Values estimated by a neural network (not calculations)

monoclinic Ba₂AgZn₅(111) slab (#10); ML-r2SCAN; work function: 2.87 eV
boron phosphorus hafnium oxynitride glass (P/(B+P+Hf) = 0.32, Hf/(B+P+Hf) = 0.13, N/(N+O) = 0.11); ML-r²SCAN with HSE06's shift (remark: a learned potential made the glass; this method failed a lab check); predicted Tauc bandgap Eg: 5.72 eV
monoclinic Bi₂InSe₄Cl(001) slab (#12), from the bulk band edges; ML-HSE06; ionisation energy: 6.74 eV
Ti3GeC2 (P63/mmc), (0001) surface; ML-PBEsol; surface energy σ: 2.54 J m-2
Sc3CrPd12 (P4/mmm); ML-r2SCAN; predicted band gap: 0.00 eV
CaTc/Al₂O₃; ML-r2SCAN (remark: a learned potential made the glass; this method failed a lab check); effective work function (EWF): 3.28 eV
β-Al₁.₂₅In₀.₅Ga₀.₂₅O₃/β-Al₁.₅In₀.₂₅Ga₀.₂₅O₃ interface, coherently strained to (010)-oriented β-Ga₂O₃; an ML model of a dielectric-dependent hybrid + SOC (remark: this method failed a lab check); CBO (second layer − the first layer): 0.58 eV
silicon zirconium oxynitride glass (Zr/(Si+Zr) = 0.26, N/(N+O) = 0.47); ML-r²SCAN+rVV10 (remark: a learned potential made the glass); gravimetric density: 3.50 g/cm³
orthorhombic MoMn₃ (#59); ML-r2SCAN; E_f: 0.09 eV atom⁻¹
NaLu5Ti2VC9 (P4/mmm); ML-r2SCAN; shear modulus G: 86 GPa
Mo2SeO3 (P3m1), neutral Se vacancy, Se-rich; ML-r²SCAN+rVV10; defect formation energy: 2.51 eV
orthorhombic Ca₃VN₃(130) slab (#63), from the bulk band edges; ML-HSE06; ionisation energy: 3.18 eV